{"formula": "BeS2O7", "sg": "P2_1/c", "xc": "ML-DFT-r2SCAN", "estimated derivative of the band gap with respect to ln V [eV]": -2.1}
{"formula": "RbLi2(IO3)3", "sg": "P2_1/c", "xc": "ML-DFT-r2SCAN", "estimated derivative of the band gap with respect to ln V [eV]": 1.3}
{"formula": "Ca2AlCr2O9", "sg": "P21", "xc": "ML-DFT-r2SCAN", "estimated derivative of the band gap with respect to ln V [eV]": 0.2}
{"formula": "K6SBr4", "sg": "P4/mnc", "xc": "ML-r²SCAN+rVV10", "estimated derivative of the band gap with respect to ln V [eV]": -2.0}
{"formula": "Ge7H7ZnSO6", "sg": "C2/c", "xc": "ML-r²SCAN+rVV10", "estimated derivative of the band gap with respect to ln V [eV]": 2.0}
{"formula": "LiHF2", "sg": "Pnnm", "xc": "ML-DFT-r2SCAN", "estimated derivative of the band gap with respect to ln V [eV]": -5.3}
{"formula": "Pb2ZrTiO6", "sg": "R3", "xc": "ML-DFT-r2SCAN", "estimated derivative of the band gap with respect to ln V [eV]": 1.9}
{"formula": "La4Sc3AlO12", "sg": "P2_1/c", "xc": "ML-DFT-r2SCAN", "estimated derivative of the band gap with respect to ln V [eV]": -1.5}
{"formula": "TiTaO4", "sg": "Cmcm", "xc": "ML-r²SCAN+U", "estimated derivative of the band gap with respect to ln V [eV]": 3.5}
{"formula": "CsY3In2Se6", "sg": "P-1", "xc": "ML-r²SCAN+rVV10", "estimated derivative of the band gap with respect to ln V [eV]": 4.1}
{"formula": "BaBi2O4", "sg": "Pnma", "xc": "ML-DFT-r2SCAN", "estimated derivative of the band gap with respect to ln V [eV]": 0.9}
{"formula": "C7H6AlF3Nb2O2", "sg": "F222", "xc": "ML-r²SCAN+rVV10", "estimated derivative of the band gap with respect to ln V [eV]": 1.1}
{"formula": "BaSr2Bi2AsC3Se9", "sg": "P-1", "xc": "ML-DFT-r2SCAN", "estimated derivative of the band gap with respect to ln V [eV]": 2.5}
{"formula": "RbNi(HSeO3)2Br", "sg": "Fd-3", "xc": "ML-DFT-r2SCAN", "estimated derivative of the band gap with respect to ln V [eV]": -0.5}
{"formula": "Na2Ge3Mo3O6", "sg": "Fddd", "xc": "ML-DFT-r2SCAN", "estimated derivative of the band gap with respect to ln V [eV]": 1.0}
{"formula": "TlZnBr3", "sg": "P6_3/mmc", "xc": "ML-r²SCAN+U+rVV10", "estimated derivative of the band gap with respect to ln V [eV]": 2.2}
{"formula": "Rb3SmSb2", "sg": "Ia-3", "xc": "ML-r²SCAN+rVV10", "remark": "4f levels left out", "estimated derivative of the band gap with respect to ln V [eV]": -0.8}
{"formula": "BaPdZnF6", "sg": "C2/c", "xc": "ML-DFT-r2SCAN", "estimated derivative of the band gap with respect to ln V [eV]": 0.3}
{"formula": "AgGeZrO4", "sg": "Imma", "xc": "ML-r²SCAN+U", "estimated derivative of the band gap with respect to ln V [eV]": 0.4}
{"formula": "Ba5Cr5O14", "sg": "C2/m", "xc": "ML-r²SCAN+U", "estimated derivative of the band gap with respect to ln V [eV]": 0.5}
{"formula": "Rb2VFe7Br20", "sg": "P-3", "xc": "ML-r²SCAN+U+rVV10", "estimated derivative of the band gap with respect to ln V [eV]": 0.7}
{"formula": "Sr4Mg2Sc2Ga4O15", "sg": "P1", "xc": "ML-DFT-r2SCAN", "estimated derivative of the band gap with respect to ln V [eV]": -3.9}
{"formula": "AlAg3Te2S", "sg": "P1", "xc": "ML-r²SCAN+rVV10", "estimated derivative of the band gap with respect to ln V [eV]": -2.0}
{"formula": "C6H5BKPt3", "sg": "P-1", "xc": "ML-r²SCAN+rVV10", "estimated derivative of the band gap with respect to ln V [eV]": 1.6}